Estimates from a network trained on simulations for materials that may not exist (not simulated directly):

With ML-r2SCAN+rVV10 shifted to the HSE06 gap, we obtain for Si3H5N7Ba7 (Pc, no. 7) an Abbe number of 13.7.